Surrogate-model predictions

{"formula": "rhombohedral YOF", "case": "Sb on interstitial sites with charge +1", "xc": "surrogate r2SCAN", "energy barrier for diffusion (excluding formation) [eV]": 1.43}
{"formula": "wurtzite AlN", "case": "nearest-neighbor pair of oxygen replacing a nitrogen atom and substitutional oxygen on the nitrogen sublattice", "xc": "estimated HSE06", "binding energy in the neutral charge state [eV]": 1.51}
{"formula": "alpha-Al2O3", "case": "F occupying one O site and a single O interstitial side by side", "xc": "estimated HSE06", "defect-pair binding energy for F_O(-1) + O_i(-2) → F_O–O_i(-3) [eV]": 1.06}
{"formula": "zinc-blende ZnSe", "sg": "F-43m", "case": "substitutional Cd on the Zn sublattice paired with Cl substituting for Se", "xc": "ML-HSE06", "binding energy associated with Cd_Zn(0) + Cl_Se(+1) → Cd_Zn–Cl_Se(+1) [eV]": 0.19}